Task: estimate the ML-r2SCAN+rVV10 with HSE06 band edges result for Sb (0001)/SrF2 (110).
Answer: electron barrier 5.1 eV

Q: What does ML-r2SCAN+rVV10 with HSE06 band edges give for Pt (111)/BeO (10−10)?
A: The electron barrier is 6.2 eV.

Q: What does ML-r2SCAN+rVV10 with HSE06 band edges give for Os (0001)/Y2Si2O7 (110)?
A: The electron barrier is 2.6 eV.

Q: What does ML-r2SCAN+rVV10 with HSE06 band edges give for Re (0001)/NaF (001)?
A: The electron barrier is 4.2 eV.

Q: What does ML-r2SCAN+rVV10 with HSE06 band edges give for In (101)/Li2CO3 (001)?
A: The electron barrier is 3.3 eV.

Q: What does ML-r2SCAN+rVV10 with HSE06 band edges give for Zn (0001)/bixbyite-structured In2O3 (110)?
A: The electron barrier is -0.2 eV.

Q: What does ML-r2SCAN+rVV10 with HSE06 band edges give for Fe (110)/BaF2 (111)?
A: The electron barrier is 2.9 eV.

Q: What does ML-r2SCAN+rVV10 with HSE06 band edges give for Cd (0001)/B2O3 (01−11)?
A: The electron barrier is 2.6 eV.

Q: What does ML-r2SCAN+rVV10 with HSE06 band edges give for Ir (111)/SrF2 (111)?
A: The electron barrier is 4.3 eV.

Task: estimate the ML-r2SCAN+rVV10 with HSE06 band edges result for Pt (111)/PbF2 (110).
Answer: electron barrier 3.3 eV

Task: estimate the ML-r2SCAN+rVV10 with HSE06 band edges result for Pt(001) on Na2O(111) (antifluorite structure).
Answer: electron barrier 2.6 eV

Task: estimate the ML-r2SCAN+rVV10 with HSE06 band edges result for Pt (001)/diamond-structured C (001).
Answer: electron barrier 4.5 eV

Q: What does ML-r2SCAN+rVV10 with HSE06 band edges give for Ti (0001)/SnO2 (101)?
A: The electron barrier is -0.2 eV.

Q: What does ML-r2SCAN+rVV10 with HSE06 band edges give for Pt (111)/LiCl (001)?
A: The electron barrier is 4.8 eV.

Q: What does ML-r2SCAN+rVV10 with HSE06 band edges give for Al(001) on MgF2(101) (rutile structure)?
A: The electron barrier is 2.7 eV.

Task: estimate the ML-r2SCAN+rVV10 with HSE06 band edges result for Cr (110)/K-terminated KMgF3 (001).
Answer: electron barrier 4.3 eV

Task: estimate the ML-r2SCAN+rVV10 with HSE06 band edges result for Li (110)/Ca-terminated CaSnO3 (010).
Answer: electron barrier 0.1 eV

Task: estimate the ML-r2SCAN+rVV10 with HSE06 band edges result for NiAl (110)/corundum-structured In2O3 (11−20).
Answer: electron barrier -0.6 eV

Q: What does ML-r2SCAN+rVV10 with HSE06 band edges give for Zn(0001) on Al2O3(100) (β-gallia structure)?
A: The electron barrier is 2.7 eV.

Q: What does ML-r2SCAN+rVV10 with HSE06 band edges give for Tl (0001)/YF3 (001)?
A: The electron barrier is 3.8 eV.

Task: estimate the ML-r2SCAN+rVV10 with HSE06 band edges result for Rh(001) on SrF2(110) (fluorite structure).
Answer: electron barrier 4.2 eV

Q: What does ML-r2SCAN+rVV10 with HSE06 band edges give for Hf (0001)/WO3 (010)?
A: The electron barrier is -0.1 eV.

Q: What does ML-r2SCAN+rVV10 with HSE06 band edges give for In (101)/BaF2 (110)?
A: The electron barrier is 3.1 eV.

Q: What does ML-r2SCAN+rVV10 with HSE06 band edges give for Rh (111)/ZnO (10−10)?
A: The electron barrier is 0.5 eV.